Estimated by a model fitted to DFT

RbHoS<sub>2</sub>(0001) grown on NiCl<sub>2</sub>(0001) / estimated r2SCAN+rVV10 / work of separation 0.19 J/m²